Surrogate-model predictions

| compound | method | remark | interfacial work of separation [J m⁻²] |
|---|---|---|---|
| tetragonal MoO2(001)/cubic Ni(100) interface | ML-r2SCAN+rVV10 | - | 2.6 |
| Co(0001) on IrO2(101) (rutile structure) | ML-r2SCAN+rVV10 | this method has passed no lab check, and failed one on pairs that react | 3.27 |
| Pm-3m ZrRu(110) on R-3c Ni3C(10-14) | ML-r2SCAN+rVV10 | - | 4.61 |
| Co(0001)/LiCl(001) interface | ML-r2SCAN+rVV10 | this method failed a lab check: a work of adhesion's change between two substrates | 0.4 |